Surrogate-model predictions

Compound, Space group, Case, Functional, Remark, Result
α-quartz SiO2, -, As_Si-Sb_Si complex, ML-estimated HSE06, -, "binding energy, neutral complex from neutral partners 2.5 eV"
monoclinic HfO2, P21/c, Be_i-N_i complex, estimated HSE06, -, binding energy for Be_i(+2) + N_i(+3) → Be_i–N_i(+5) -0.83 eV
sapphire (Al2O3), -, "substitutional Na on the Al sublattice next to an extra, interstitial N atom", ML-estimated HSE06, shallow levels aren't counted, thermodynamic charge transition level (+2/+1) from the valence band 0.57 eV
BeO, P63mc, "Br migration by the interstitial mechanism, wurtzite, charge +3", surrogate r2SCAN, -, hopping barrier for long-range diffusion 2.71 eV
monoclinic ZrO2, -, Lu on Zr's site next to N on O's site, ML-predicted HSE06, -, binding energy (positive if they attract) (Lu_Zr(+1) + N_O(+5) → Lu_Zr–N_O(+6)) 1.05 eV
diamond cubic Si, -, nearest-neighbour configuration of the F interstitial and Ag substituting for Si, ML-estimated HSE06, shallow levels aren't counted, +1/0 level below the conduction band minimum 0.7 eV
β-Ga2O3, -, Re substituting for Ga beside Ge replacing a Ga atom, ML-predicted HSE06, -, Fermi-level-dependent binding energy at the conduction band's bottom 0 eV
4H-SiC, P63mc, "Si on C's site next to interstitial vanadium (V, which isn't a vacancy)", ML-HSE06, -, binding energy E_b for Si_C× + vanadium_i× ⇌ (Si_C–vanadium_i)× (energy released on pairing) 0.64 eV
HfZrO4, Pc, "As_O-V_Hf complex, an ordered alloy", surrogate HSE06, -, binding energy when E_F lies at mid-gap 3.05 eV
bulk hexagonal BN, -, nearest-neighbor pair of Sn in place of one B atom and Cd at a B site, estimated HSE06, -, binding energy (positive if they attract) (Cd_B(-1) + Sn_B(+1) → Cd_B–Sn_B(0)) 0.96 eV